Estimates for ideal, clean interfaces

{"compound": "MoC(10-10) on top of Ti₅Si₄(100)", "method": "ML-estimated r²SCAN+rVV10", "work of interfacial separation [J m⁻²]": 4.54}
{"compound": "Ti₂GaC(0001) on top of Cu₃VSe₄(100)", "method": "ML-estimated r²SCAN+rVV10", "remark": "this method failed a lab check: work of separation", "work of interfacial separation [J m⁻²]": 2.64}
{"compound": "Zn₂SnO₄(001) [spinel (100)] on top of SrSe(100)", "method": "ML-estimated r²SCAN+rVV10", "work of interfacial separation [J m⁻²]": 1.13}
{"compound": "Ag(001) on a Ti-ended Ti₃SiC₂(0001) substrate", "method": "ML-estimated r²SCAN+rVV10", "remark": "this method has passed no lab check, and failed one on pairs that react", "work of separation (WoS) [J m⁻²]": 3.29}
{"compound": "ZrSi(001) on top of DyH₂(111)", "method": "ML-estimated r²SCAN+rVV10", "work of interfacial separation [J m⁻²]": 1.78}
{"compound": "P42/nmc ZrO2(100) on Fm-3m KF(100)", "method": "ML-estimated r²SCAN+rVV10", "work of interfacial separation [J m⁻²]": 0.72}
{"compound": "RbLuS₂(0001) on top of KBr(100)", "method": "ML-estimated r²SCAN+rVV10", "work of interfacial separation [J m⁻²]": 0.13}
{"compound": "LaPb₃(100) on top of HoRh(110)", "method": "ML-estimated r²SCAN+rVV10", "work of interfacial separation [J m⁻²]": 1.9}